Predictions of a model fitted to DFT for real and hypothetical materials (not simulated directly).

## face-centered cubic Pt(111)/trigonal CaSb2O6(10-11)
ML-r²SCAN+rVV10 results
remark: this method failed a lab check
ideal work of separation: 1.41 J/m^2

## orthorhombic CuSe2(101)/orthorhombic RbO(011)
ML-r²SCAN+rVV10 results
remark: this method failed a lab check
ideal work of separation: 0.50 J/m^2